Estimates for ideal, clean interfaces

crystal; theory; remark; result
tetragonal Hf₃Si₂(110)/orthorhombic FeAl₆(100); ML-estimated r2SCAN+rVV10; -; separation work 3.49 J m⁻²
P63mc BeO(11-20) on F-43m BP(100); ML-estimated r2SCAN+rVV10; -; separation work 1.47 J m⁻²
cubic ScPt₃(111)/orthorhombic PbO(100); ML-estimated r2SCAN+rVV10; this method failed a lab check: work of separation; separation work 1.11 J m⁻²
L21 Co₂MnAl(110)/rhombohedral KNdTe₂(101̄4); ML-estimated r2SCAN+rVV10; this method failed a lab check: work of separation; separation work 1.17 J m⁻²
β′-TaRu(101)/trigonal Er₂O₂Se(011̄1); ML-estimated r2SCAN+rVV10; this method failed a lab check: work of separation; separation work 2 J m⁻²
tetragonal MnAl(001)/tetragonal YB₄(110); ML-estimated r2SCAN+rVV10; -; separation work 3.74 J m⁻²
cubic TiC(100)/loellingite FeAs₂(101); ML-estimated r2SCAN+rVV10; this method failed a lab check: work of separation; separation work 2.3 J m⁻²
tetragonal TiH₂(101)/monoclinic NbAs₂(101̄); ML-estimated r2SCAN+rVV10; -; separation work 1.61 J m⁻²
P42/mnm MgH2(101) on R-3m Ba2PCl(0001); ML-estimated r2SCAN+rVV10; -; separation work 0.45 J m⁻²
orthorhombic ZnSb(100)/cubic KMgF₃(100); ML-estimated r2SCAN+rVV10; -; separation work 0.21 J m⁻²
fcc Cu(100)/orthorhombic BaBr₂(101); ML-estimated r2SCAN+rVV10; this method failed a lab check: work of separation; separation work 0.46 J m⁻²
α-Al(110)/hexagonal NbAu₂(112̄0); ML-estimated r2SCAN+rVV10; -; separation work 2.95 J m⁻²
hexagonal Mo₂GaC(101̄2)/rhombohedral RbSmO₂(0001); ML-estimated r2SCAN+rVV10; this method failed a lab check: work of separation; separation work 0.56 J m⁻²
cubic Cu₃Au(111)/β-Mg₂Si(111); ML-estimated r2SCAN+rVV10; this method failed a lab check: work of separation; separation work 1.55 J m⁻²
cubic BaNbO₃(100)/bcc Nb(111); ML-estimated r2SCAN+rVV10; -; separation work 2.92 J m⁻²
hexagonal NbAu₂(101̄0)/hexagonal Ru(101̄1); ML-estimated r2SCAN+rVV10; -; separation work 5.53 J m⁻²
YOF(0001) (rhombohedral oxyfluoride type) covered by Pt₃Sn(111); ML-estimated r2SCAN+rVV10; this method failed a lab check: a work of adhesion's change between two substrates; ideal work of separation (W_sep) 0.45 J m⁻²
stannite Ag₂ZnSnS₄(001)/orthorhombic InS(100); ML-estimated r2SCAN+rVV10; -; separation work 0.32 J m⁻²
α-MoGe₂(101)/tetragonal Bi₂O₂Se(112); ML-estimated r2SCAN+rVV10; this method failed a lab check: work of separation; separation work 1.22 J m⁻²
Fm-3m YH2(111) on Cmcm V2B3(111); ML-estimated r2SCAN+rVV10; -; separation work 2.14 J m⁻²
hexagonal ScAl₃C₃(0001)/monoclinic MnPS₃(001); ML-estimated r2SCAN+rVV10; -; separation work 1.19 J m⁻²
rutile IrO₂(100)/cubic PbSe(110); ML-estimated r2SCAN+rVV10; this method failed a lab check: work of separation; separation work 1.85 J m⁻²
hexagonal LaZn₅(0001)/CsCl-type TmTl(110); ML-estimated r2SCAN+rVV10; -; separation work 2.24 J m⁻²
Ibam Na3AgO2(110) on Pm-3m BaSnO3(110); ML-estimated r2SCAN+rVV10; -; separation work 1.32 J m⁻²
fluorite ThO₂(111)/hexagonal ZnS(0001)A; ML-estimated r2SCAN+rVV10; -; separation work 0.21 J m⁻²
antiperovskite Ti₃AlC(100)/cubic LuRh₂(100); ML-estimated r2SCAN+rVV10; -; separation work 3.95 J m⁻²
cubic ZrRh₃(100)/rhombohedral LaCuO₃(011̄2); ML-estimated r2SCAN+rVV10; -; separation work 6.16 J m⁻²
cubic TaN(100)/cubic BaZrO₃(100); ML-estimated r2SCAN+rVV10; this method failed a lab check: work of separation; separation work 2.04 J m⁻²
L12 NbIr₃(110)/rhombohedral CdCl₂(0001); ML-estimated r2SCAN+rVV10; this method failed a lab check: work of separation; separation work 0.88 J m⁻²
P6/mmm ScB2(11-20) on Ibam Ba2ZnAs2(010); ML-estimated r2SCAN+rVV10; this method failed a lab check: work of separation; separation work 1.22 J m⁻²
Pm-3n Mo3Ge(111) on Pbam Y4C5(100); ML-estimated r2SCAN+rVV10; -; separation work 2.35 J m⁻²
perovskite YCrO₃(001)/perovskite YScO₃(001); ML-estimated r2SCAN+rVV10; -; separation work 3.7 J m⁻²